Machine-learning estimates, not calculations

Calculations on cubic NaCl(100) covered by fcc Au(110) with surrogate r2SCAN+rVV10 (remark: this method failed a lab check: work of separation) yield an interface separation energy of 0.46 J m⁻².
With surrogate r2SCAN+rVV10, we obtain for cubic PbTe(110) covered by cubic TiRu(110) (remark: this method failed a lab check: work of separation) an interface separation energy of 1.89 J m⁻².
Calculations on Fd-3m TiW(111) [bcc (111)] on P-6m2 ZrTe(11-20) with surrogate r2SCAN+rVV10 yield an interface separation energy of 2.75 J m⁻².
Calculations on oP10-CrB4(101) covered by cubic YP(100) with surrogate r2SCAN+rVV10 yield an interface separation energy of 1.88 J m⁻².
With surrogate r2SCAN+rVV10, we obtain for tetragonal WSi2(101) covered by body-centered tetragonal In(110) an interface separation energy of 1.59 J m⁻².
Calculations on Pnma PdGe(111) on Fm-3m Cu(110) with surrogate r2SCAN+rVV10 yield an interface separation energy of 2.6 J m⁻².
With surrogate r2SCAN+rVV10, we obtain for antiperovskite Ti3InN(110) covered by cubic HoTl(110) an interface separation energy of 3.04 J m⁻².
Calculations on cubic Rb2O(111) covered by tetragonal Pr2O2Te(101) with surrogate r2SCAN+rVV10 yield an interface separation energy of 0.93 J m⁻².
Calculations on tetragonal HfO2(101) covered by ilmenite-type CaSnO3(01-12) with surrogate r2SCAN+rVV10 yield an interface separation energy of 1.69 J m⁻².
Calculations on monoclinic Nb6C5(11-1) covered by cubic NbN(100) with surrogate r2SCAN+rVV10 yield an interface separation energy of 2.9 J m⁻².
With surrogate r2SCAN+rVV10, we obtain for Ta(110) on NaF(110) (rock salt structure) (remark: this method failed a lab check: a work of adhesion's change between two substrates) a work of interfacial separation per unit area of 1.02 J m⁻².
With surrogate r2SCAN+rVV10, we obtain for tetragonal AgYTe2(101) covered by orthorhombic RuB2(001) (remark: this method failed a lab check: work of separation) an interface separation energy of 1.82 J m⁻².
With surrogate r2SCAN+rVV10, we obtain for I4/mmm In(101) on I4/mmm MoSi2(001) an interface separation energy of 1.54 J m⁻².
With surrogate r2SCAN+rVV10, we obtain for hexagonal C(0001) covered by hexagonal VP(10-10) an interface separation energy of 0.36 J m⁻².
Calculations on rhombohedral Ge4As2Te7(0001) covered by rhombohedral Bi4Se3(0001) with surrogate r2SCAN+rVV10 (remark: this method failed a lab check: work of separation) yield an interface separation energy of 0.37 J m⁻².
With surrogate r2SCAN+rVV10, we obtain for cubic YNiBi(110) covered by cubic SiC2N4(100) an interface separation energy of 1.11 J m⁻².
With surrogate r2SCAN+rVV10, we obtain for hexagonal Ti(0001) covered by hexagonal Co(10-10) an interface separation energy of 5.46 J m⁻².
With surrogate r2SCAN+rVV10, we obtain for Pnna GeAsSe(001) on Cmcm CsCuO(100) an interface separation energy of 0.47 J m⁻².
With surrogate r2SCAN+rVV10, we obtain for Fm-3m VN(100) on P213 RuSi(100) (remark: this method failed a lab check: work of separation) an interface separation energy of 2.4 J m⁻².
Calculations on tetragonal Zr9S2(001) covered by fcc Rh(111) with surrogate r2SCAN+rVV10 yield an interface separation energy of 5.15 J m⁻².
With surrogate r2SCAN+rVV10, we obtain for tetragonal HfO2(001) covered by monoclinic BiVO4(010) an interface separation energy of 2.16 J m⁻².
With surrogate r2SCAN+rVV10, we obtain for rhombohedral BaNiF6(11-20) covered by monoclinic NbAs2(20-1) (remark: this method failed a lab check: work of separation) an interface separation energy of 1.23 J m⁻².
Calculations on cubic TmMg(100) covered by hexagonal Ru7B3(0001) with surrogate r2SCAN+rVV10 yield an interface separation energy of 4.37 J m⁻².
Calculations on hexagonal NbAu2(10-11) covered by TaN(10-11) (P-62m) with surrogate r2SCAN+rVV10 yield an interface separation energy of 3.12 J m⁻².